amorphous germanium-silicon-tellurium (19 at.% Ge, 19 at.% Si and 62 at.% Te); an ML model of a learned potential; specific mass: 4.68 g/cm3
amorphous germanium-arsenic-tellurium-selenium (25 at.% Ge, 15 at.% As, 47 at.% Te and 13 at.% Se); an ML model of a learned potential; specific mass: 5.02 g/cm3
amorphous As32S11Al5Se52; an ML model of a learned potential; specific mass: 3.98 g/cm3
amorphous Ge26Si27Se30S17; an ML model of a learned potential; specific mass: 3.36 g/cm3
amorphous Sr19.3La16Si4.2Ta2.5O58; an ML model of a learned potential; specific mass: 5.14 g/cm3
amorphous Si13.7Ta11.4Al7.5O67.3; an ML model of a learned potential; specific mass: 4.03 g/cm3
amorphous Si55Al37Sc8 oxynitride with 24% N; an ML model of a learned potential; specific mass: 2.75 g/cm3
amorphous Sr13.8Si13La8.7Ti3.9O60.6; an ML model of a learned potential; specific mass: 4.28 g/cm3
amorphous germanium-tellurium (13 at.% Ge and 87 at.% Te); an ML model of a learned potential; specific mass: 5.55 g/cm3
amorphous Ta16Al12.1Si4.6O67.3; an ML model of a learned potential; specific mass: 5.06 g/cm3
amorphous silicon-arsenic-selenium (13 at.% Si, 12 at.% As and 75 at.% Se); an ML model of a learned potential; specific mass: 3.73 g/cm3
amorphous antimony-tellurium (56 at.% Sb and 44 at.% Te); an ML model of a learned potential; specific mass: 6.09 g/cm3